formula	space group	functional	threshold energy for direct absorption of 1 per micrometer [eV]
Rb4Cd2WO2F10	C2/c	ML-r²SCAN+rVV10 shifted to the HSE06 gap	5.65
Ca2IrO5	Pnma	ML-r²SCAN shifted to the HSE06 gap	1.85
Zn2NiO3	P-3m1	ML-r²SCAN shifted to the HSE06 gap	4.12
Cs2I3O8(IO3)	P63	ML-r²SCAN shifted to the HSE06 gap	4.57
K4As21I	Cmcm	ML-r²SCAN+rVV10 shifted to the HSE06 gap	1.72
C18H10N2PSe	Pmn21	ML-r²SCAN+rVV10 shifted to the HSE06 gap	2.05
SrTe2F10	R3	ML-r²SCAN+rVV10 shifted to the HSE06 gap	6.72
Y3TaO7	Cmcm	ML-r²SCAN shifted to the HSE06 gap	5.44
ScAgHfS4	Imma	ML-r²SCAN shifted to the HSE06 gap	1.73
Rb2CeBr8	C2/m	ML-r²SCAN+rVV10 shifted to the HSE06 gap	2.58
CaTlPoPAt2	P4/nmm	ML-r²SCAN shifted to the HSE06 gap + SOC	0.89
Mg3Ge2O5(OH)4	P31m	ML-r²SCAN+rVV10 shifted to the HSE06 gap	4.92
Fe3GaO6	Pna21	ML-r²SCAN+U shifted to the HSE06 gap	3.54
InBrCl2	R-3m	ML-r²SCAN+rVV10 shifted to the HSE06 gap	4.39
KLiCeBr6	P-31c	ML-r²SCAN+rVV10 shifted to the HSE06 gap	2.72
Li8Th3ZrTe12	P2	ML-r²SCAN shifted to the HSE06 gap	1.82
ScNb4Tl3F20	C2/c	ML-r²SCAN+U shifted to the HSE06 gap	2.37
BaEr2Nb2(PO4)6	P21/c	ML-r²SCAN+U shifted to the HSE06 gap	4.98
CaLa2TiN4	Cmcm	ML-r²SCAN shifted to the HSE06 gap	2.35
K3IBr2	P-3m1	ML-r²SCAN+rVV10 shifted to the HSE06 gap	5.04
Fr2KTiF6	P4222	ML-r²SCAN+U shifted to the HSE06 gap	6.60
La4As2S9	P-3c1	ML-r²SCAN shifted to the HSE06 gap + SOC	2.52
BaNbPuO6	P-31c	ML-r²SCAN shifted to the HSE06 gap	3.16
Rb2Cd3Cl8	C2/m	ML-r²SCAN+rVV10 shifted to the HSE06 gap	5.39